Machine-learning estimates, not calculations

{"compound": "Pmmn RuB2(100) on I4/mcm Mo5Si3(101)", "method": "ML-estimated r2SCAN+rVV10", "ideal work of separation [J/m2]": 4.3}
{"compound": "C15 NdPt2(100) deposited on tetragonal BaTiO3(100)", "method": "ML-estimated r2SCAN+rVV10", "remark": "this method failed a lab check: work of separation", "ideal work of separation [J/m2]": 2.9}
{"compound": "hexagonal CdSe(11-20) deposited on tetragonal ZnP2(001)", "method": "ML-estimated r2SCAN+rVV10", "ideal work of separation [J/m2]": 1}
{"compound": "cubic ThN(111) deposited on pyrochlore Bi2Ir2O7(111)", "method": "ML-estimated r2SCAN+rVV10", "ideal work of separation [J/m2]": 6.4}
{"compound": "hcp Os(10-11) deposited on C15 YPt2(110)", "method": "ML-estimated r2SCAN+rVV10", "ideal work of separation [J/m2]": 3.9}
{"compound": "L10 MnPt(101) deposited on cubic Ca(100)", "method": "ML-estimated r2SCAN+rVV10", "ideal work of separation [J/m2]": 2.3}
{"compound": "cubic YMg(110) deposited on cubic TmMg(100)", "method": "ML-estimated r2SCAN+rVV10", "ideal work of separation [J/m2]": 2}
{"compound": "rhombohedral B13C2(01-12) deposited on cubic FeCo(110)", "method": "ML-estimated r2SCAN+rVV10", "ideal work of separation [J/m2]": 4}
{"compound": "cubic KCl(100) deposited on orthorhombic Ba3P4(100)", "method": "ML-estimated r2SCAN+rVV10", "ideal work of separation [J/m2]": 0.3}
{"compound": "tetragonal KN3(112) deposited on tetragonal AgGaSe2(110)", "method": "ML-estimated r2SCAN+rVV10", "ideal work of separation [J/m2]": 0.3}
{"compound": "orthorhombic LaRh(001) deposited on rhombohedral Ba3As2O8(01-12)", "method": "ML-estimated r2SCAN+rVV10", "remark": "this method failed a lab check: work of separation", "ideal work of separation [J/m2]": 1.3}
{"compound": "L12 ThRh3(100) deposited on tetragonal MnPd(001)", "method": "ML-estimated r2SCAN+rVV10", "ideal work of separation [J/m2]": 5.7}